ML-r2SCAN+rVV10 with HSE06 band edges gives ML WSe2/MoSi2 (110) (remark: this method failed a lab check) a Schottky barrier Φn of 0.58 eV.